Within ML-r²SCAN+rVV10, C18H28F6O6Zn (P-1) is found to have an effective mass of electrons of 9.5 m0. triclinic N15H19ClO3 (P-1) was studied in ML-r²SCAN+rVV10, where its effective mass of electrons equals 17.2 m0. Within ML-r²SCAN+U, hexagonal manganese zirconium oxide (Mn3ZrO8) (P63mc) is found to have an effective mass of electrons of 3.1 m0. hexagonal magnesium molybdenum oxide (Mg6Mo11O28) (P63mc) was studied in ML-r²SCAN+U, where its effective mass of electrons equals 13.2 m0.